Surrogate-model predictions

ML-HSE06 gives N on O's site next to interstitial Cu in alpha-quartz SiO2 [P3221] an association energy for N_O^{0} + Cu_i^{2+} ⇌ (N_O–Cu_i)^{2+} (isolated defects minus complex) of 0.68 eV. ML-HSE06 gives interstitial O next to interstitial vanadium (V, which isn't a vacancy) in zinc-blende CdTe [F-43m] an association energy for E_F at midgap (isolated defects minus complex) of 0.37 eV. estimated HSE06 predicts that the sodium–tin complex (Na_i–Sn_C) in cubic diamond (C) has an association energy for neutral pair from neutral constituents (isolated defects minus complex) of 0.03 eV. ML-predicted HSE06 gives the vacancy–niobium complex (V_As–Nb_Ga) in zinc-blende GaAs an association energy for Nb_Ga^{+} + V_As^{-} ⇌ (Nb_Ga–V_As)^{0} (isolated defects minus complex) of 1.18 eV.